Na20Ti3Si2O20 (R-3m) by ML-r2SCAN => mean electron effective mass 0.73 electron masses
β-Al0.75Ga1.25O3/β-Al0.5In0.5GaO3 on β-Al1.25In0.25Ga0.5O3(001) by an ML model of a dielectric-dependent hybrid+SOC (remark: this method failed a lab check) => hole barrier from the first layer into the second -0.34 eV
CaTi0.5Ge0.5O3–KTa0.5Nb0.5O3 heterointerface on a (001) GdScO3 substrate by an ML model of a dielectric-dependent hybrid+SOC (remark: this method failed a lab check) => hole barrier from the first layer into the second -0.04 eV
Ba2Ge3O8 (C2/m) by ML-r2SCAN (remark: without LO-TO splitting) => highest zone-center phonon frequency 714 cm⁻¹
Pt3Sn7O20 (Cmmm) by ML-HSE06 => electronic permittivity 4.67
Ta (Im-3m), dilute Cu solute by ML-r2SCAN => heat of solution from its element 0.69 eV
Mg2Te2O7 (Cm) by ML-HSE06 => electronic permittivity 3.37
YCu5 on AlN(000-1) by ML-r2SCAN with HSE06 band edges (remark: this method failed a lab check) => electron barrier 2.39 eV
In7As5Te3 (R3m) by ML-r2SCAN+rVV10 => mean electron effective mass 0.060 electron masses
amorphous Ti58As42 oxide by ML-r2SCAN (remark: a learned potential made the glass) => formation energy -2.45 eV/atom
NaTi2N3 (I4/mmm), (0 0 1) surface by ML-r2SCAN => ionization potential 3.24 eV
Li2CaLuMgGaN4 (Pc) by ML-r2SCAN => bulk modulus 121 GPa
BiOI monolayer supported on Ti3C2Cl2 by ML-r2SCAN+rVV10 => unrelaxed work of separation 0.22 J/m²
amorphous Ge3Si83S14 by ML-r2SCAN+rVV10 (remark: a learned potential made the glass) => formation energy 0.04 eV/atom
La3BeInTe7 (P63), (0001) surface, from the bulk band edges by ML-HSE06 => ionization potential 5.30 eV
ZnIn4Te7 (P2_1) by ML-HSEsol => predicted band gap 1.45 eV
SrGeO3–Sr0.5Ca0.5SnO3 heterointerface on a (001) SrHf0.25Ti0.75O3 substrate by an ML model of a dielectric-dependent hybrid+SOC (remark: this method failed a lab check) => hole barrier from the first layer into the second 0.86 eV
scandium oxide (C2/m), La at the Sc position by ML-r2SCAN with HSE06 band edges (remark: further charges may be stable) => transition level above valence band (0/-1) 5.16 eV
Sn2TiO3 (Immm) by ML-r2SCAN => bulk modulus 76 GPa
Pr2Fe4Bi3Mo3Ir4 (Pbam) by ML-r2SCAN => bulk modulus 127 GPa
Pd3Mo (Pm-3m) by ML-r2SCAN => bulk modulus 220 GPa
CrPtS4 (P-1) by ML-r2SCAN+rVV10 (remark: without LO-TO splitting) => highest zone-center phonon frequency 424 cm⁻¹
BaCdSiSe4 (Fdd2), (010) surface by ML-r2SCAN+rVV10 => surface energy 0.49 J/m²
amorphous HfSiO4 with a Nb3Mo metal gate by ML-r2SCAN (remark: a learned potential made the glass; this method failed a lab check) => effective work function 4.08 eV